{"formula": "Mg3Ru3Ge2P", "sg": "No. 189", "xc": "ML-DFT-r2SCAN", "mean sound speed [km/s]": 3.65}
{"formula": "TiFeOs2O7", "sg": "P21/c", "xc": "ML-r2SCAN+U", "mean sound speed [km/s]": 3.68}
{"formula": "BaSr7Ti8O24", "sg": "No. 221", "xc": "ML-DFT-r2SCAN", "mean sound speed [km/s]": 5.32}
{"formula": "CrCo2Pt9", "sg": "No. 123", "xc": "ML-DFT-r2SCAN", "mean sound speed [km/s]": 2.55}
{"formula": "Bi2MnRhS8", "sg": "Cmmm", "xc": "ML-DFT-r2SCAN", "mean sound speed [km/s]": 2.50}
{"formula": "La2Co3CaP4", "sg": "No. 115", "xc": "ML-DFT-r2SCAN", "mean sound speed [km/s]": 3.69}
{"formula": "Y2RhGa3", "sg": "No. 194", "xc": "ML-DFT-r2SCAN", "mean sound speed [km/s]": 3.30}
{"formula": "TaV6ZnC3N", "sg": "No. 187", "xc": "ML-DFT-r2SCAN", "mean sound speed [km/s]": 4.68}
{"formula": "LaIn2Fe6As8Pt4", "sg": "No. 25", "xc": "ML-DFT-r2SCAN", "mean sound speed [km/s]": 2.39}
{"formula": "CrAg2SbS4", "sg": "P2/m", "xc": "ML-DFT-r2SCAN", "mean sound speed [km/s]": 2.33}
{"formula": "Tm2ZnSe2S2", "sg": "No. 2", "xc": "ML-DFT-r2SCAN", "mean sound speed [km/s]": 2.48}
{"formula": "Y3ScO6", "sg": "No. 36", "xc": "ML-r2SCAN+U", "mean sound speed [km/s]": 4.04}